Rough figures, taken from calculations and perturbed at random.

In the approximate HSE06 description of a complex of substitutional As and the N interstitial (As_Si–N_i) in diamond cubic silicon (Fd-3m, #227), the binding energy Eb (neutral defects, > 0 is attractive) is about 1.3 eV.
What does approximate HSE06 give for the binding energy Eb (neutral defects, > 0 is attractive) of a complex of Si-site B and C-site O (B_Si–O_C) in 3C-silicon carbide? 3.42 eV.
System: a complex of Si-site C and Si-site Ge (C_Si–Ge_Si) in alpha-quartz silicon dioxide; functional: approximate HSE06; binding energy Eb (neutral defects, > 0 is attractive): 0.20 eV.
Note on a complex of As-site S and a missing As atom (S_As–v_As) in zincblende gallium(III) arsenide (remark: the host may rearrange around S_As–v_As(0); S_As–v_As can rearrange into a lower defect; v_As can rearrange into a lower defect): binding energy Eb (neutral defects, > 0 is attractive) with approximate HSE06 is 1.0 eV.
The binding energy Eb (neutral defects, > 0 is attractive) that approximate HSE06 assigns to Ga on Sn's site next to Nb on Sn's site in rutile SnO2 (P42/mnm) is 2.61 eV.
The binding energy Eb (neutral defects, > 0 is attractive) that approximate HSE06 assigns to a complex of O-site N and a missing In atom (N_O–v_In) in IGZO (InGaZnO4) (P2/m, #10, modeled as an ordered alloy) (remark: the host may rearrange around v_In(0)) is 2.71 eV.
In the approximate HSE06 description of a complex of O-site N and the H interstitial (N_O–H_i) in C-type scandium(III) oxide, the binding energy Eb (neutral defects, > 0 is attractive) is 4.68 eV.
The table lists the approximate HSE06 binding energy Eb (neutral defects, > 0 is attractive) for As on C's site next to Be on C's site in C (Fd-3m) as 6.60 eV.
Evaluating the binding energy Eb (neutral defects, > 0 is attractive) for a complex of Ga-site Al and Ga-site Be (Al_Ga–Be_Ga) in monoclinic gallia with approximate HSE06 gives about 0.33 eV.
